Machine-learning estimates, not calculations

HfSiO4 (space group I41/amd), -1 state of As_O + V_O complex, zircon-type by ML-predicted r2SCAN -> hopping barrier for long-range diffusion 4.02 eV
θ-Al2O3, nearest-neighbor pair of an Al vacancy and Li substituting for Al by surrogate HSE06 (remark: shallow levels aren't counted) -> ε(-4/-5) − E_V 3.27 eV
w-AlN, B on Al's site next to interstitial Cr by ML-HSE06 (remark: shallow levels aren't counted) -> +2/+1 level, VBM-referenced 2.2 eV
zinc-blende InP, gallium in place of one phosphorus atom next to interstitial nitrogen by ML-HSE06 -> binding energy, neutral complex from neutral partners 1.01 eV
hexagonal La2O3 (space group P-3m1), Mn on the La site beside a C_La substitution by ML-estimated HSE06 -> reaction energy gain for C_La(-1) + Mn_La(-2) → C_La–Mn_La(-3) 0.95 eV
bulk 2H-WSe2, B_W-Nb_W complex by ML-predicted HSE06 -> reaction energy gain for B_W(0) + Nb_W(-1) → B_W–Nb_W(-1) 0.17 eV
monoclinic HfO2, extra, interstitial copper atom paired with an extra, interstitial lithium atom by ML-predicted HSE06 -> binding energy (attraction positive) for Cu_i(-1) + Li_i(-1) → Cu_i–Li_i(-2) 0.32 eV
rutile SnO2, interstitial Be next to interstitial K by ML-predicted HSE06 -> binding energy associated with Be_i(+2) + K_i(+1) → Be_i–K_i(+3) -0.54 eV
beta-Ga2O3 (space group C2/m), Cl on O's site next to interstitial vanadium (V, which isn't a vacancy) by ML-estimated hybrid DFT (HSE06) -> binding energy (positive if they attract) (Cl_O(+1) + vanadium_i(+1) → Cl_O–vanadium_i(+2)) -0.43 eV
bixbyite Sc2O3, C substituting for Sc next to a vacant Sc site by ML-estimated HSE06 (remark: shallow levels aren't counted) -> +1/-2 level relative to the VBM 1.66 eV
4H-SiC (space group P63mc), complex of C at a Si site and interstitial Mn by ML-HSE06 -> binding energy for all-neutral constituents 1.59 eV
wurtzite GaN (space group P63mc), Br_N-Hf_Ga pair by surrogate HSE06 -> binding energy with pair and constituents neutral 0.19 eV
TiC, vacancy-mediated Nb_C (V_C partner), rock-salt by surrogate r2SCAN -> long-range migration barrier 4.77 eV
Si, vacancy-assisted Ca on Si sites (with V_Si) in the +2 charge state, diamond-cubic by ML-r2SCAN -> energy barrier for diffusion (excluding formation) 2.22 eV
HfZrO4 (space group Pc), nearest-neighbor pair of a Mn_i interstitial and a V_O vacancy, an ordered alloy by surrogate HSE06 -> complex binding energy, v_O(-1) + Mn_i(-1) → v_O–Mn_i(-2) 1.05 eV
β-Si3N4, Al-on-Si substitution as a nearest neighbour of a single Al atom replacing Si by ML-predicted HSE06 -> binding energy when E_F lies at the valence band's top 0.33 eV